Rough figures, taken from calculations and perturbed at random.

At the approximate r²SCAN+rVV10 with HSE06 band edges level, the valence band offset E_v(film) − E_v(substrate) for P2/c GdTaO₄(001) on F4̄3m BeSe(110) (remark: 4f levels left out) is about -3.31 eV.
In this work, the valence band offset E_v(film) − E_v(substrate) for Pbcn Rh₂S₃(001) on R3̄m B₆P(101̄1) at the approximate r²SCAN+rVV10 with HSE06 band edges level is 1.44 eV.
With approximate r²SCAN+rVV10 with HSE06 band edges, the valence band offset E_v(film) − E_v(substrate) for P6̄2m SrP(101̄0) on Pnma GdScO₃(001) (remark: 4f levels left out) is 3.22 eV.
The approximate r²SCAN+rVV10 with HSE06 band edges prediction for the valence band offset E_v(film) − E_v(substrate) of Pnna BiTaO4(010) on I-42m Zr3GeO8(101) is 0.31 eV.
For a system consisting of F-43m BP(110) on P-3m1 CaMg2Bi2(0001), the approximate r²SCAN+rVV10 with HSE06 band edges valence band offset E_v(film) − E_v(substrate) is -1.4 eV.
Question: For Pn-3m SiC2N4(100) on R-3m KLuS2(0001), what is the valence band offset E_v(film) − E_v(substrate) in approximate r²SCAN+rVV10 with HSE06 band edges? Answer: about -3.54 eV.
When Pnma BaBr₂(001) on P3₁21 GeO₂(101̄0) is treated with approximate r²SCAN+rVV10 with HSE06 band edges, the valence band offset E_v(film) − E_v(substrate) is about 2.12 eV.
Entry for Pm3̄m BaZrO₃(100) on Pnma MoO₃(100): approximate r²SCAN+rVV10 with HSE06 band edges valence band offset E_v(film) − E_v(substrate) = 1.8 eV.
The approximate r²SCAN+rVV10 with HSE06 band edges data give the valence band offset E_v(film) − E_v(substrate) for P2₁/c As₂S₃(010) on I4̄2m Cu₂ZnSiTe₄(110) as about -1.3 eV.
This section concerns P3̄m1 MgAl₂C₂(0001) on F4̄3m ZnTe(110), whose valence band offset E_v(film) − E_v(substrate) in approximate r²SCAN+rVV10 with HSE06 band edges is about 0.52 eV.
Entry for Fm3̄m SnTe(110) on Pnnm RuSb₂(110): approximate r²SCAN+rVV10 with HSE06 band edges valence band offset E_v(film) − E_v(substrate) = -0.1 eV.
Here the valence band offset E_v(film) − E_v(substrate) for P3121 GeO2(10-10) on Cmce BaSiN2(010) is given by approximate r²SCAN+rVV10 with HSE06 band edges as -3.82 eV.
The entry for P6̄2m SrAs(101̄0) on P3₁21 Te(101̄0) records the approximate r²SCAN+rVV10 with HSE06 band edges valence band offset E_v(film) − E_v(substrate) as -0.46 eV.
The approximate r²SCAN+rVV10 with HSE06 band edges functional places the valence band offset E_v(film) − E_v(substrate) for I4̄2d ZnSiAs₂(100) on P2₁/m HfSe₃(001) at 0.1 eV.
System: R3̄c Fe₂O₃(011̄2) on Pmc2₁ AlInN₂(010) [wurtzite (10-10)]; functional: approximate r²SCAN+rVV10 with HSE06 band edges; valence band offset E_v(film) − E_v(substrate): -0.50 eV.
